Estimates, from a fitted model

Columns: ML-estimated C_44 [GPa]; ML-estimated linear coefficient of thermal expansion [×10⁻⁶ K⁻¹]; ML-estimated volume per atom [Å³ per atom]; ML-estimated shear modulus G [GPa]; ML-estimated Young's modulus [GPa]
W3Si2, 121, 7.4, 14.15, 136, 358
K2Ag3Cl5, 6.3, 33.1, 25.1, 8.4, 22.2
Rb2AgBiCl6, 7.9, 24.1, 30.5, 8.8, 23.1
O0.6Hf0.4, 97, 7.7, 12.08, 95, 244
Mo0.98Co0.02 [Im-3m], 109, 5.6, 15.43, 123, 319
TiCoP, 135, 9.4, 12.35, 123, 313
Cr3Cu3BMo4, 105, 9.5, 12.78, 97, 257
GdRh10Au2, 99, 9.0, 15.28, 90, 236